Predictions of a model fitted to DFT for known or invented materials (not calculations)

Calculations on a dilute solid solution of strontium in platinum (Pt) with ML-r²SCAN yield a heat of solution with respect to the pure elemental solute of -0.4 eV.